Estimated by a model fitted to DFT

V(100) [Im-3m] covered by TaGe2(0001) [P6_222] by ML-estimated r2SCAN+rVV10 → work of separation 4.04 J/m²
monoclinic tungsten trioxide-structured WO3(010) with an Ag(001) overlayer by ML-estimated r2SCAN+rVV10 (remark: this method failed a lab check: a work of adhesion's change between two substrates) → work of separation 0.65 J/m²